Estimates for ideal, clean interfaces

At the estimated r2SCAN+rVV10 level, trigonal SiO2 (10-10) on top of antifluorite Li2O (111) shows a work of separation of 2.45 J m-2.
According to estimated r2SCAN+rVV10, P6/mmm NbAu2(10-10) on F-43m ScAuSn(110) (remark: this method failed a lab check: work of separation) has a work of separation of 3.29 J m-2.
At the estimated r2SCAN+rVV10 level, hexagonal TaB2 (10-11) on top of tetragonal Mo3B2 (201) shows a work of separation of 4.4 J m-2.
At the estimated r2SCAN+rVV10 level, Fd-3m LaRu2(110) on I4/mmm Rb2CaH4(001) (remark: this method failed a lab check: work of separation) shows a work of separation of 1.14 J m-2.
At the estimated r2SCAN+rVV10 level, RuAl (110) on a fluorite-structured CdF2 (111) substrate (remark: this method failed a lab check: a work of adhesion's change between two substrates) shows a work of separation of 1.1 J m-2.
At the estimated r2SCAN+rVV10 level, hexagonal Co (0001) on top of trigonal Te (10-10) (remark: this method failed a lab check: work of separation) shows a work of separation of 2.01 J m-2.
At the estimated r2SCAN+rVV10 level, monoclinic TiO (001) on top of cubic Yb (111) shows a work of separation of 2 J m-2.
At the estimated r2SCAN+rVV10 level, cubic CaF2 (110) on top of pyrochlore La2Zr2O7 (110) shows a work of separation of 1.06 J m-2.
At the estimated r2SCAN+rVV10 level, CuZn(110) on Sr-ended SrHfO3(010) (orthorhombic perovskite structure) (remark: this method failed a lab check: a work of adhesion's change between two substrates) shows a work of separation of 1.05 J m-2.
According to estimated r2SCAN+rVV10, orthorhombic Cr3C2 (001) on top of orthorhombic K2Se3 (010) (remark: this method failed a lab check: work of separation) has a work of separation of 2.82 J m-2.
According to estimated r2SCAN+rVV10, P6/mmm TiB2(10-11) on I4/mmm Bi2O2Se(112) (remark: this method failed a lab check: work of separation) has a work of separation of 1.49 J m-2.
According to estimated r2SCAN+rVV10, cubic CaF2 (111) on top of scheelite-type SrZnF4 (112) has a work of separation of 1.19 J m-2.
According to estimated r2SCAN+rVV10, tetragonal NbP (001) on top of cubic Fe (110) has a work of separation of 4.38 J m-2.
According to estimated r2SCAN+rVV10, cubic FeNi3 (111) on top of hexagonal Ti (0001) has a work of separation of 5.38 J m-2.
According to estimated r2SCAN+rVV10, β-ThCl4 (100) on top of rhombohedral Cs2O (0001) has a work of separation of 0.31 J m-2.
According to estimated r2SCAN+rVV10, fcc Cu (111) on top of tetragonal RbN3 (100) (remark: this method failed a lab check: work of separation) has a work of separation of 0.54 J m-2.
At the estimated r2SCAN+rVV10 level, orthorhombic TiSi (001) on top of tetragonal Ba2ZrO4 (110) (remark: this method failed a lab check: work of separation) shows a work of separation of 1.51 J m-2.
According to estimated r2SCAN+rVV10, hexagonal MoSe2 (0001) on top of rhombohedral NaErS2 (10-14) has a work of separation of 0.32 J m-2.
According to estimated r2SCAN+rVV10, tetragonal ZrS (001) on top of orthorhombic PdGe (011) has a work of separation of 0.91 J m-2.
According to estimated r2SCAN+rVV10, tetragonal ZrO2 (001) on top of tetragonal BaMoO4 (001) has a work of separation of 1.04 J m-2.
At the estimated r2SCAN+rVV10 level, Pm-3m ZrRu(100) on P63/mmc Ti2InN(0001) shows a work of separation of 5.31 J m-2.
At the estimated r2SCAN+rVV10 level, tetragonal Mn3Ga (001) on top of trigonal Ta2C (0001) shows a work of separation of 4.58 J m-2.
According to estimated r2SCAN+rVV10, tetragonal LuVO4 (110) on top of zircon-type TbPO4 (110) has a work of separation of 1.48 J m-2.
According to estimated r2SCAN+rVV10, P63/mmc MnSb(10-10) on Pbam Ru5Si3(110) has a work of separation of 2.94 J m-2.